Estimated by a model fitted to DFT

La₃TaO₇ (110) (Cmcm) with a RbErO₂ (10-14) (R-3m) overlayer
functional: ML-predicted r2SCAN+rVV10
W_sep: 1.2 J m-2

Pm-3m FeNi3(100) on I-42d AgInS2(101)
functional: ML-predicted r2SCAN+rVV10
remark: this method failed a lab check: work of separation
W_sep: 2.5 J m-2

MgO (100) (Fm-3m) with a RbDyS₂ (0001) (R-3m) overlayer
functional: ML-predicted r2SCAN+rVV10
W_sep: 0.2 J m-2

RbAu (110) (Pm-3m) with a Pt (111) (Fm-3m) overlayer
functional: ML-predicted r2SCAN+rVV10
remark: this method failed a lab check: work of separation
W_sep: 1.7 J m-2

AlF₃ (11−20) covered by La (001)
functional: ML-predicted r2SCAN+rVV10
remark: this method failed a lab check: a work of adhesion's change between two substrates
W_sep: 0.7 J m-2

Ti₂GaN (0001) (P6₃/mmc) with a Ti₆O (0001) (P-31c) overlayer
functional: ML-predicted r2SCAN+rVV10
W_sep: 4.8 J m-2

SrCN₂ (11-20) (R-3m) with an AlInP₂ (100) (P-4m2) [zincblende (110)] overlayer
functional: ML-predicted r2SCAN+rVV10
W_sep: 1.1 J m-2

Ru-terminated RuSi (111) covered by Bi (0001)
functional: ML-predicted r2SCAN+rVV10
remark: this method has passed no lab check, and failed one on pairs that react
W_sep: 1.9 J m-2